# Approximate values from a learned model for known or invented materials

* Ti3V2GeRh6 [R3m]: ML-r²SCAN elastic stiffness C44 74.1 GPa
* Ca2TiSiO6 [P21/m]: ML-r2SCAN+U elastic stiffness C44 102.2 GPa
* Ti$_2$Zn$_2$Sn [#65]: ML-r²SCAN elastic stiffness C44 73.8 GPa
* La4Nb8Ag3Pd3 [F-43m]: ML-r²SCAN elastic stiffness C44 30.0 GPa
* Y$_2$Rh$_4$Ge$_3$Sb [#115]: ML-r²SCAN elastic stiffness C44 50.0 GPa
* Bi$_4$S$_3$F$_6$ [#220]: ML-r²SCAN elastic stiffness C44 24.0 GPa
* Mg$_3$InBi$_2$N [#71]: ML-r2SCAN+rVV10 elastic stiffness C44 18.2 GPa
* Y$_4$Pd$_5$Zr [#123]: ML-r²SCAN elastic stiffness C44 31.9 GPa
* Ba$_2$RuC$_2$ [#164]: ML-r²SCAN elastic stiffness C44 0.8 GPa
* lanthanum niobate [#141]: ML-r²SCAN elastic stiffness C44 25.0 GPa
* NaZr$_4$Ag$_3$Bi$_4$O$_{16}$ [#2]: ML-r²SCAN elastic stiffness C44 37.9 GPa
* Ca$_3$Ag$_4$Al$_7$ [#12]: ML-r²SCAN elastic stiffness C44 45.3 GPa
* BaPtAuAl$_5$ [#44]: ML-r²SCAN elastic stiffness C44 48.5 GPa
* La$_2$Ni$_3$Si$_3$ [#59]: ML-r²SCAN elastic stiffness C44 52.7 GPa
* Ba$_8$Sr$_2$Zn$_{18}$In$_7$ [#23]: ML-r²SCAN elastic stiffness C44 20.6 GPa
* InMoAsO$_6$ [#102]: ML-r²SCAN elastic stiffness C44 87.2 GPa
* Fe$_5$TlAs [#123]: ML-r²SCAN elastic stiffness C44 48.1 GPa
* Np$_3$GeO$_7$F$_8$ [#166]: ML-r2SCAN+rVV10 elastic stiffness C44 15.1 GPa
* Lu3Co2Ga3 [Cmcm]: ML-r2SCAN+rVV10 elastic stiffness C44 48.6 GPa
* CaZrCo2Zn [Imm2]: ML-r²SCAN elastic stiffness C44 33.4 GPa
* Mg$_3$Pt$_2$Ga [#227]: ML-r²SCAN elastic stiffness C44 50.1 GPa
* Cs$_3$Na$_2$Ti$_8$O$_{18}$ [#12]: ML-r²SCAN elastic stiffness C44 22.4 GPa
* AgMgPS$_4$ [#82]: ML-r²SCAN elastic stiffness C44 16.6 GPa
* Y$_3$ZnSi$_5$Pt$_2$ [#146]: ML-r²SCAN elastic stiffness C44 55.6 GPa